Si0.34375Ge0.5625Sn0.09375/GaAs heterojunction grown on GaAs(001) by ML-HSE06 + spin-orbit coupling (remark: this method failed a lab check) → CBO (GaAs relative to Si0.34375Ge0.5625Sn0.09375) 0.0 eV
melt-quenched amorphous Sb13Te31Se56 (at.%) by ML-r²SCAN+rVV10 (remark: a learned potential made the glass) → mass density ρ_m 5.1 g cm⁻³